Within ML-r²SCAN, Zr3Ni4Bi4 (space group I-42m) is found to have a static k value of 24.7. Within ML-r²SCAN, La15In3B3C8(011) surface (space group P2/m) is found to have an electron work function of 2.60 eV. orthorhombic Ca3GeO(121) deposited on orthorhombic indium(I) iodide (010) was studied in ML-r2SCAN+rVV10 with HSE06 band edges, where its valence band discontinuity ΔEv (positive if higher in Ca3GeO) equals 1.43 eV. Within ML-r2SCAN+rVV10 with HSE06 band edges, sodalite-type tetracalcium trialuminate (100) deposited on trigonal magnesium bromide (0001) is found to have a valence band discontinuity ΔEv (positive if higher in Ca4Al6O13) of 1.60 eV. Tl10Mo3O24 (space group C2) was studied in ML-r²SCAN, where its high-frequency dielectric constant ε∞ equals 6.15. Within ML-r2SCAN+rVV10, double-layer InOCl (remark: this method failed a lab check) is found to have a work of separation of 0.211 J m-2. bcc sodium(100) on rhombohedral iridium trifluoride (11-20) was studied in ML-r2SCAN+rVV10 (remark: this method failed a lab check), where its work of separation equals 2.76 J m-2. Within ML-r2SCAN+rVV10 with HSE06 band edges, thallium(0001) deposited on gallium nitride (10−10) (wurtzite type) is found to have an electron injection barrier of 1.26 eV. Ca4Rh3Cu (space group P4/mmm) was studied in ML-r²SCAN, where its estimated Eg equals 0.00 eV. Within ML-r²SCAN, Zn15Co2Pd3S20 (space group P1) is found to have a valence-band hole effective mass of 2.33 m_e. Within ML-r2SCAN with HSE06 band edges, a Br-for-O substitution (BrO) in spinel magnesium orthogermanate (remark: further charges may be stable) is found to have a (0/+) donor level above the valence band of 4.38 eV. Within ML-HSE, ScGaS3 (space group R-3) is found to have an estimated Eg of 2.31 eV. Within ML-r²SCAN, Ni5ZnSe (space group P4/mmm) is found to have a mean linear CTE at 300 K of 13.2 ×10⁻⁶ K⁻¹. Within ML-r2SCAN+rVV10, amorphous 92.8SiO2-3.1Nb2O5-4.1ZrO2 (mol%) (remark: a learned potential made the glass) is found to have an energy of formation ΔEf of -2.99 eV per atom. Within ML-r2SCAN+rVV10 with HSE06 band edges, indium(101) deposited on alumina(01−12) (corundum structure) is found to have an electron injection barrier of 3.66 eV. Ti6Pt5 (space group Immm) was studied in ML-r²SCAN, where its G equals 77 GPa. Be5Zn2Cu2O9 (space group R-3) was studied in ML-r2SCAN+U, where its ΔEf equals -2.17 eV per atom. Within ML-r2SCAN+rVV10, H18C7S2N4O9(110) surface (space group Fdd2) is found to have an E_surf of 0.25 J m-2. Within ML-r²SCAN, a neutral vacant Ni site (VNi) in Zr6NiRu (space group Pm-3) (under nickel-rich conditions) is found to have an E_form of 2.21 eV. rhombohedral TlErS2(0001) deposited on cubic silicon(111), fit 2 was studied in ML-r2SCAN+rVV10 with HSE06 band edges (remark: 4f levels left out), where its valence band discontinuity ΔEv (positive if higher in TlErS2) equals 0.24 eV. Ti dissolved in Mo at 600 K was studied in ML-r²SCAN, where its free energy change per solute atom on segregation from the bulk to grain boundaries equals -0.10 eV. Within ML-r²SCAN, MoRe on amorphous Al2O3 (remark: a learned potential made the glass) is found to have an unrelaxed work of adhesion of 2.38 J m-2. Within ML-r2SCAN with hybrid band edges, an a-Ti0.6Si0.4O1.71N0.19/gallium nitride gate stack (remark: a learned potential made the glass; this method failed a lab check) is found to have a conduction band discontinuity (Ti0.6Si0.4O1.71N0.19 relative to GaN) of 1.27 eV. Within ML-r2SCAN+rVV10, SiGeSe3 (space group R-3) (remark: without LO-TO splitting) is found to have an ω_max(Γ) of 497 cm^-1.